{"compound": "a-Zr14B63C3H20 (2.298 g/cc)", "method": "ML-r2SCAN+rVV10", "remark": "a learned potential made the glass", "average bond length [angstrom]": 1.906}
{"compound": "amorphous 74.9TeO2·11.7Al2O3·13.4CaO", "method": "ML-r2SCAN+rVV10", "remark": "a learned potential made the glass", "average bond length [angstrom]": 1.985}
{"compound": "a-In24Ge21Te37Se18", "method": "ML-r2SCAN+rVV10", "remark": "a learned potential made the glass", "average bond length [angstrom]": 2.747}
{"compound": "amorphous 88.9ZrO2·3.2La2O3·2.6Ta2O5·5.3HfO2", "method": "ML-r2SCAN+rVV10", "remark": "a learned potential made the glass", "average bond length [angstrom]": 2.153}
{"compound": "a-Si0.73Lu0.27O0.324N1.027", "method": "ML-r2SCAN+rVV10", "remark": "a learned potential made the glass", "average bond length [angstrom]": 1.932}
{"compound": "a-Si49Te21S30", "method": "ML-r2SCAN+rVV10", "remark": "a learned potential made the glass", "average bond length [angstrom]": 2.331}
{"compound": "a-Ti0.41Si0.3Mg0.16Zr0.13O0.736N0.736", "method": "ML-r2SCAN+rVV10", "remark": "a learned potential made the glass", "average bond length [angstrom]": 1.976}
{"compound": "amorphous Hf81Ta19 oxide", "method": "ML-r2SCAN+rVV10", "remark": "a learned potential made the glass", "average bond length [angstrom]": 2.085}
{"compound": "a-Ge10Te76Se14", "method": "ML-r2SCAN+rVV10", "remark": "a learned potential made the glass", "average bond length [angstrom]": 2.710}
{"compound": "a-Ag18Ge8Si7S67", "method": "ML-r2SCAN+rVV10", "remark": "a learned potential made the glass", "average bond length [angstrom]": 2.364}
{"compound": "amorphous Al86P14 oxynitride with 18% N", "method": "ML-r2SCAN+rVV10", "remark": "a learned potential made the glass", "average bond length [angstrom]": 1.792}
{"compound": "amorphous 32.5La2O3·51.7ZrO2·15.9TiO2", "method": "ML-r2SCAN+rVV10", "remark": "a learned potential made the glass", "average bond length [angstrom]": 2.306}